compound	space group	functional	cohesive energy with spin-orbit coupling [eV/atom]
orthorhombic Ga₂Ag₁₃Te₂PdPt₂	Pnma, orthorhombic	ML-r2SCAN	3.18
orthorhombic Hf₃Zr₂Rh₂	Cmmm, orthorhombic	ML-r2SCAN	6.18
Hf2Nb2NiSnPd	P-31m	ML-r2SCAN	5.58
hexagonal AlHfPd₃	P6̄c2, hexagonal	ML-r2SCAN	5.21
monoclinic La₂NiAg	P2₁/m, monoclinic	ML-r2SCAN	4.03
rhombohedral AuSe₂	R3̄m, rhombohedral	ML-r2SCAN+rVV10	3.00
monoclinic Ni₃BaCd₂O₆	C2/m, monoclinic	ML-r2SCAN	4.25
Hf6PtTe2	P-62m	ML-r2SCAN	5.71
monoclinic Dy₆Au₂Al	C2/m, monoclinic	ML-r2SCAN	4.46
trigonal ZrTiSbP	P3̄m1, trigonal	ML-r2SCAN	5.18
Sc8ZrN6	C2/m	ML-r2SCAN	6.21
orthorhombic Sc₄InAl₃	Pmma, orthorhombic	ML-r2SCAN	4.08
orthorhombic Sc₈Sn₅P	Pmmn, orthorhombic	ML-r2SCAN	4.52
HfPd2Zn3	P4mm	ML-r2SCAN	3.57
tetragonal La₂IrSb₃Ti₄	P4̄m2, tetragonal	ML-r2SCAN	4.89
Na2Ac2Bi2S	I4/mmm	ML-r2SCAN+rVV10	3.62
tetragonal Mg₈P	I4/mmm, tetragonal	ML-r2SCAN	1.98
tetragonal SiRuRhSb	I4̄m2, tetragonal	ML-r2SCAN	5.04
YCr3CoSbRh6	P4/mmm	ML-r2SCAN	4.77
cubic ErZr₃Hg₄	Im3̄m, cubic	ML-r2SCAN	3.17
Ti2Co2Ir2ZnSi	P-4m2	ML-r2SCAN	5.39
rhombohedral ThSrAuGa	R3m, rhombohedral	ML-r2SCAN+rVV10	4.20
PdCr3Te8	R-3m	ML-r2SCAN+rVV10	3.15
tetragonal Y₆Ta₄MnNi₄Ru	P4/mmm, tetragonal	ML-r2SCAN	5.36
orthorhombic Al₈InFe₃Ir₄	Immm, orthorhombic	ML-r2SCAN	4.94
orthorhombic Ta₆AuSn	Cmmm, orthorhombic	ML-r2SCAN	6.56
monoclinic Rb₆Ca₃CdCu₂Br₁₈	C2/c, monoclinic	ML-r2SCAN+rVV10	3.14
Ag4Cd2Al3	Amm2	ML-r2SCAN	2.77
trigonal Sn₄Ge₅I₁₂Cl₆	P3̄m1, trigonal	ML-r2SCAN+rVV10	2.56
orthorhombic Sn₄C	Cmce, orthorhombic	ML-r2SCAN	3.72
orthorhombic In₆Si₃Ni₂Ge₂Ir₂	Cmmm, orthorhombic	ML-r2SCAN	3.98
orthorhombic Ba₂RhIrN₂	Pmmm, orthorhombic	ML-r2SCAN	4.85